triclinic Cu3Al4LaSr2O12 (P-1, No. 2) by ML-r2SCAN => electron effective mass m* 5.8 m_e
orthorhombic La4GaAs2Pt (Cmcm, No. 63), pair of Pt_La and La_Pt antisite defects, charge: 0 by ML-r2SCAN => defect formation energy E_form of a closely spaced antisite pair 4.32 eV
HfNiTi (P-62m), (11-21) surface by ML-RPBE => ΔE_O (RPBE) -3.09 eV
tetragonal SnIr9Th2 (P4/mmm, No. 123) by ML-r2SCAN => plasma frequency ωp 3.96 eV
trigonal PaCsAs2 (P-3m1, No. 164) by ML-r2SCAN => incompressibility 40.4 GPa
trigonal Cr3RbO8 (P-3, No. 147), point defect O_Rb by ML-DD-RSH-CAM (remark: further charges may be stable) => trap level Et − Ev (0/−1) 2.94 eV
triclinic La2BrClO2 (P1, No. 1), evaluated at temperature T = 300 K by ML-r2SCAN+rVV10 => lattice thermal conductivity κl in the absence of isotopic disorder 3.15 W m⁻¹ K⁻¹
Ta3Mg on amorphous HfO2 by ML-r2SCAN (remark: a learned potential made the glass) => W_sep (unrelaxed) 2.36 J m⁻²
NaCo2La7Fe2O16 (Cm) by ML-r2SCAN => shear modulus 58 GPa
Cr3MnRh12 (Cccm) by ML-r2SCAN => electron-phonon resistivity at 300 K 19.0 μΩ-cm
a-TaHfOx (Ta:Hf = 53:47) by ML-r2SCAN+rVV10 (remark: a learned potential made the glass) => Young's modulus E 115 GPa
VZr on an a-Al2O3 substrate by ML-r2SCAN (remark: a learned potential made the glass; this method failed a lab check) => effective work function (EWF) 3.63 eV